# Machine-learning estimates for materials that may not exist

Within ML-DFT-r2SCAN, tetragonal CaGa₃Zn₄ (space group P4/mmm) is found to have a speed of sound (transverse waves) of 2.30 km/s.
ZrIr2Zn (space group C2/m) was studied in ML-DFT-r2SCAN, where its speed of sound (transverse waves) equals 2.34 km/s.
CaLaNiSi (space group R3m) was studied in ML-r2SCAN+rVV10, where its speed of sound (transverse waves) equals 1.77 km/s.
orthorhombic VW₂In (space group Ama2) was studied in ML-DFT-r2SCAN, where its speed of sound (transverse waves) equals 2.62 km/s.
Within ML-DFT-r2SCAN, monoclinic ZnO₂ (space group P2₁/c) is found to have a speed of sound (transverse waves) of 3.31 km/s.
tetragonal Ca₂MgAg₃In₄ (space group P4̄m2) was studied in ML-r2SCAN+rVV10, where its speed of sound (transverse waves) equals 1.46 km/s.
KBaBiHgO6 (space group F-43m) was studied in ML-DFT-r2SCAN, where its speed of sound (transverse waves) equals 2.33 km/s.
Mg4Ag3 (space group I4/mmm) was studied in ML-DFT-r2SCAN, where its speed of sound (transverse waves) equals 2.43 km/s.
monoclinic Sr₃Co₂In₄ (space group C2/m) was studied in ML-DFT-r2SCAN, where its speed of sound (transverse waves) equals 2.00 km/s.
monoclinic Ta₅Nb₂Pt (space group P2/m) was studied in ML-DFT-r2SCAN, where its speed of sound (transverse waves) equals 2.19 km/s.
tetragonal La₂In₃AlGe₄ (space group P4̄m2) was studied in ML-DFT-r2SCAN, where its speed of sound (transverse waves) equals 1.35 km/s.
Within ML-DFT-r2SCAN, tetragonal Ca₂InGa (space group P4/mmm) is found to have a speed of sound (transverse waves) of 2.47 km/s.